compound	space group	case	functional	remark	formation energy with Fermi level at valence band top (charge +1) [eV]
BiKS2	No. 166	Zr on the Bi site, at the allowed chemical potentials that minimize its formation energy	ML-r2SCAN+rVV10 with HSE06 band edges	further charges may be stable	-1.28
Ca3ZrSi2O9	P21/c	N on O's site, in the growth that favours it most	ML-r2SCAN with HSE06 band edges	further charges may be stable	1.17
NbAl3Ca3Si2O14	No. 150	Mg on the Al site, at the allowed chemical potentials that minimize its formation energy	ML-r2SCAN with HSE06 band edges	further charges may be stable	1.65
TiSnO4	Cm	Sb on Sn's site, in the growth that favours it most	ML-r2SCAN with HSE06 band edges	further charges may be stable	-3.03
SnHf3S8	No. 86	Sn-on-S antisite, at the allowed chemical potentials that minimize its formation energy	ML-r2SCAN+rVV10 with HSE06 band edges	further charges may be stable	1.09
BeCN2	No. 122	interstitial H, at the allowed chemical potentials that minimize its formation energy	ML-r2SCAN with HSE06 band edges	further charges may be stable	-0.49
Cu2Ga2Te3Se	C2	Se vacancy, in the growth that favours it most	ML-r2SCAN+rVV10 with HSE06 band edges	further charges may be stable	2.60
InCu2BS4	No. 121	interstitial H, at the allowed chemical potentials that minimize its formation energy	ML-r2SCAN with HSE06 band edges	further charges may be stable	0.95
Ga6Sr5O14	No. 14	interstitial H, at the allowed chemical potentials that minimize its formation energy	ML-r2SCAN with HSE06 band edges	further charges may be stable	-2.06
ScAsO3	No. 62	O monovacancy, at the allowed chemical potentials that minimize its formation energy	ML-r2SCAN with HSE06 band edges	further charges may be stable	0.67
CuAuIn2S4	Fmm2	Y on Cu's site, in the growth that favours it most	ML-r2SCAN with HSE06 band edges	further charges may be stable	1.65
BaYSbTe	R3m	Zr on Y's site, in the growth that favours it most	ML-r2SCAN+rVV10 with HSE06 band edges	further charges may be stable	0.14
SrGa2Se4	Fddd	Si on Ga's site, in the growth that favours it most	ML-r2SCAN+rVV10 with HSE06 band edges	further charges may be stable	-1.14
NiAgSbS3	No. 19	As on the S site, at the allowed chemical potentials that minimize its formation energy	ML-r2SCAN with HSE06 band edges	further charges may be stable	0.80
W2SeS3	No. 6	F on the S site, at the allowed chemical potentials that minimize its formation energy	ML-r2SCAN+rVV10 with HSE06 band edges	further charges may be stable	1.06
In2Se3	Cc	Ni on In's site, in the growth that favours it most	ML-r2SCAN+rVV10 with HSE06 band edges	further charges may be stable	1.22
Be2GeSiAs4	No. 82	Ga on the Ge site, at the allowed chemical potentials that minimize its formation energy	ML-r2SCAN with HSE06 band edges	further charges may be stable	1.37
NdAgS2	P21/c	Cl on S's site, in the growth that favours it most	ML-r2SCAN with HSE06 band edges	further charges may be stable	-0.40
Sr3SiO	Imma	Ge on Si's site, in the growth that favours it most	ML-r2SCAN with HSE06 band edges	further charges may be stable	0.45
Mg2CaN2	No. 164	Lu on the Mg site, at the allowed chemical potentials that minimize its formation energy	ML-r2SCAN with HSE06 band edges	further charges may be stable	-1.06
Cu4RbKP4H2O16	No. 2	O self-interstitial, at the allowed chemical potentials that minimize its formation energy	ML-r2SCAN with HSE06 band edges	further charges may be stable	1.40
Mg2SiS4	No. 62	Ni on the Mg site, at the allowed chemical potentials that minimize its formation energy	ML-r2SCAN with HSE06 band edges	further charges may be stable	-0.53
Lu2SrH4O2	No. 2	H-on-Sr antisite, at the allowed chemical potentials that minimize its formation energy	ML-r2SCAN with HSE06 band edges	further charges may be stable	1.52
Cu2AgAsS4	No. 147	S self-interstitial, at the allowed chemical potentials that minimize its formation energy	ML-r2SCAN with HSE06 band edges	further charges may be stable	1.46
ZnMgSe2	No. 115	Al on the Mg site, at the allowed chemical potentials that minimize its formation energy	ML-r2SCAN+rVV10 with HSE06 band edges	further charges may be stable	-1.96
Zn7MgSe8	No. 216	Al on the Zn site, at the allowed chemical potentials that minimize its formation energy	ML-r2SCAN with HSE06 band edges	further charges may be stable	-1.61
PbNaB5O9	No. 14	Tl on the Pb site, at the allowed chemical potentials that minimize its formation energy	ML-r2SCAN with HSE06 band edges	further charges may be stable	-0.62
HgAs	No. 61	As monovacancy, at the allowed chemical potentials that minimize its formation energy	ML-r2SCAN with HSE06 band edges	further charges may be stable	0.90
PbS	Fm-3m	La on Pb's site, in the growth that favours it most	ML-r2SCAN+rVV10 with HSE06 band edges	further charges may be stable	-0.57
GeSe	No. 225	F on the Se site, at the allowed chemical potentials that minimize its formation energy	ML-r2SCAN+rVV10 with HSE06 band edges	further charges may be stable	1.05
In2CdGeAs4	No. 121	Sb on the Ge site, at the allowed chemical potentials that minimize its formation energy	ML-r2SCAN+rVV10 with HSE06 band edges	further charges may be stable	0.21